interface of ZnSTe (Te content 81.25%) with HgZnSe (Hg content 25%), coherently strained to (001)-oriented InP by ML-HSE06 + SOC (remark: this method failed a lab check) → electron barrier from the first layer into the second -1.05 eV
interface of InGaAs (In content 50%) with In0.125Ga0.875As0.875Sb0.125, coherently strained to (001)-oriented InP by ML-HSE06 + SOC (remark: this method failed a lab check) → electron barrier from the first layer into the second 0.11 eV
interface of InAlAs (In content 12.5%) with InAlAs (In content 31.25%), coherently strained to (001)-oriented Al0.0625Ga0.9375As0.4375P0.5625 by ML-HSE06 + SOC (remark: this method failed a lab check) → electron barrier from the first layer into the second 0.01 eV
interface of In0.25Ga0.75As0.75Sb0.25 with Hg0.0625Zn0.9375S0.8125Te0.1875, coherently strained to (001)-oriented InP by ML-HSE06 + SOC (remark: this method failed a lab check) → electron barrier from the first layer into the second 0.34 eV
interface of In0.0625Ga0.9375P0.125Sb0.875 with AlAsSb (Sb content 75%), coherently strained to (110)-oriented In0.5625Ga0.4375As by ML-HSE06 + SOC (remark: this method failed a lab check) → electron barrier from the first layer into the second 0.04 eV
Al0.6875Ga0.3125As0.875P0.125/InP on GaAs(001) by ML-HSE06 + SOC (remark: this method failed a lab check) → electron barrier from the first layer into the second -0.41 eV
interface of ZnCdTe (Zn content 31.25%) with Hg0.375Cd0.625S0.25Te0.75, coherently strained to (001)-oriented CdTe by ML-HSE06 + SOC (remark: this method failed a lab check) → electron barrier from the first layer into the second -0.76 eV
interface of GaAsSb (Sb content 93.75%) with In0.375Ga0.625As0.8125Sb0.1875, coherently strained to (110)-oriented GaSb by ML-HSE06 + SOC (remark: this method failed a lab check) → electron barrier from the first layer into the second -0.81 eV
In0.4375Ga0.5625As/AlAs0.375Sb0.625 on GaSb(001) by ML-HSE06 + SOC (remark: this method failed a lab check) → electron barrier from the first layer into the second 1.05 eV
interface of AlGaN (Al content 75%) with InAlN (In content 37.5%), coherently strained to (0001)-oriented In0.25Ga0.75N by ML-HSE06 + SOC (remark: this method failed a lab check) → electron barrier from the first layer into the second -1.02 eV
GaAs0.125P0.5625Sb0.3125/In0.25Al0.75P on In0.875Al0.125P(001) by ML-HSE06 + SOC (remark: this method failed a lab check) → electron barrier from the first layer into the second -0.21 eV
interface of AlGaN (Al content 18.75%) with In0.0625Al0.625Ga0.3125N, coherently strained to (0001)-oriented GaN by ML-HSE06 + SOC (remark: this method failed a lab check) → electron barrier from the first layer into the second 0.31 eV
interface of Al0.1875Ga0.8125As0.8125P0.1875 with InAlAs (In content 18.75%), coherently strained to (001)-oriented InP by ML-HSE06 + SOC (remark: this method failed a lab check) → electron barrier from the first layer into the second 0.30 eV
interface of Ge with ZnMgS (Zn content 56.25%), coherently strained to (001)-oriented GaAs by ML-HSE06 + SOC (remark: this method failed a lab check) → electron barrier from the first layer into the second 0.24 eV
Si0.625Ge0.34375Sn0.03125/Si0.78125Ge0.21875 on Si0.75Ge0.25(001) by ML-HSE06 + SOC (remark: this method failed a lab check) → electron barrier from the first layer into the second -0.09 eV
interface of AlGaSb (Al content 68.75%) with In0.25Ga0.75As0.1875Sb0.8125, coherently strained to (001)-oriented GaSb by ML-HSE06 + SOC (remark: this method failed a lab check) → electron barrier from the first layer into the second -0.76 eV